Properties predicted by machine learning.

1. GaAs(110)/ScZn12 interface: ML-r²SCAN interface energy 0.68 J/m²
2. AlN(10-10)/Er5Si3 interface: ML-r²SCAN interface energy 1.47 J/m²
3. GaAs(110)/PdTe interface: ML-r²SCAN interface energy 0.61 J/m²
4. 3C-SiC(110)/TiRh3 interface: ML-r²SCAN interface energy 1.60 J/m²
5. BeTe(110)/Ga interface: ML-r²SCAN interface energy 0.56 J/m²
6. AlGaN2(10-10)/Hf5Si3 interface: ML-r²SCAN interface energy 0.70 J/m²
7. 6H-SiC(000-1)/Mg2La interface: ML-r²SCAN interface energy 1.13 J/m²
8. CdSe(10-10)/Hf5Si3 interface: ML-r²SCAN interface energy 0.01 J/m²
9. Ti2Cu3 on In2AsP(001): ML-r²SCAN interface energy -0.52 J/m²
10. 4H-SiC(0001)/Ca2N interface: ML-r²SCAN interface energy 1.16 J/m²
11. InP(100)/ScAl3 interface: ML-r²SCAN interface energy 0.30 J/m²
12. GaAs(100)/TaC interface: ML-r²SCAN interface energy 1.28 J/m²